Surrogate-model predictions

[ML-r2SCAN+rVV10] GeSe(001)/PbI2(0001) junction: work of separation = 0.17 J m-2
[ML-r2SCAN+rVV10] NdGa2(0001)/MgCl2(0001) junction (remark: this method failed a lab check: work of separation): work of separation = 0.46 J m-2
[ML-r2SCAN+rVV10] LaSn3(110)/FeCo(110) junction: work of separation = 2.65 J m-2
[ML-r2SCAN+rVV10] TiTc(110)/CoB(001) junction: work of separation = 4.81 J m-2
[ML-r2SCAN+rVV10] CuAu(101) deposited on RuO2(110) (rutile structure) (remark: this method has passed no lab check, and failed one on pairs that react): work of separation = 1.52 J m-2
[ML-r2SCAN+rVV10] Fm-3m Co(111) on I4/mcm RbN3(001) (remark: this method failed a lab check: work of separation): work of separation = 1 J m-2
[ML-r2SCAN+rVV10] cubic ZnS(110)/Ca3AsN(100) junction: work of separation = 1.37 J m-2
[ML-r2SCAN+rVV10] Ca4As2O(101)/KNdTe2(10-11) junction: work of separation = 0.96 J m-2
[ML-r2SCAN+rVV10] SrPd2(100)/BaZnOS(010) junction (remark: this method failed a lab check: work of separation): work of separation = 1.1 J m-2
[ML-r2SCAN+rVV10] NdCd(100)/CrO2(110) junction: work of separation = 4.09 J m-2
[ML-r2SCAN+rVV10] F-43m SiGe(110) on Fm-3m Na2S(111): work of separation = 0.31 J m-2
[ML-r2SCAN+rVV10] PtSi(101)/HfRu(100) junction: work of separation = 4.41 J m-2
[ML-r2SCAN+rVV10] Pm-3m CoAl(110) on Pnma MoO3(100) (remark: this method failed a lab check: work of separation): work of separation = 1.6 J m-2
[ML-r2SCAN+rVV10] SrAg5(11-21)/rhombohedral Ga2O3(01-12) junction (remark: this method failed a lab check: work of separation): work of separation = 1.41 J m-2
[ML-r2SCAN+rVV10] TmIn3(100)/YMg(110) junction: work of separation = 2.12 J m-2
[ML-r2SCAN+rVV10] P4/nmm TaMoN(001) on C2/m Nb2Se(100): work of separation = 1.57 J m-2
[ML-r2SCAN+rVV10] HoRh(111)/CaO(100) junction (remark: this method failed a lab check: work of separation): work of separation = 1.21 J m-2
[ML-r2SCAN+rVV10] Hf2Te(001)/PdCu3(100) junction: work of separation = 2.19 J m-2
[ML-r2SCAN+rVV10] R-3 BaSnF6(01-12) on Pbcn MgNb2O6(010): work of separation = 0.73 J m-2
[ML-r2SCAN+rVV10] BeO2H2(001)/MgTa2O6(100) junction: work of separation = 1.19 J m-2
[ML-r2SCAN+rVV10] MoP(10-10)/TaO2(110) junction: work of separation = 1.38 J m-2
[ML-r2SCAN+rVV10] Pd3B(001)/hexagonal GaN(11-20) junction (remark: this method failed a lab check: work of separation): work of separation = 2.06 J m-2
[ML-r2SCAN+rVV10] Fe4N(111)/TlSbTe2(0001) junction (remark: this method failed a lab check: work of separation): work of separation = 0.7 J m-2
[ML-r2SCAN+rVV10] CaH2(100)/CaO(100) junction: work of separation = 1 J m-2